Approximate values from a learned model for real and hypothetical materials (not calculations)

Zr₂Co on GaAs(110) / ML-r²SCAN / interfacial energy per unit area (γ_int) -0.42 J/m²
Pt₃Pb on β-Ga₂O₃(2̄01) / ML-r²SCAN / interfacial energy per unit area (γ_int) 1.14 J/m²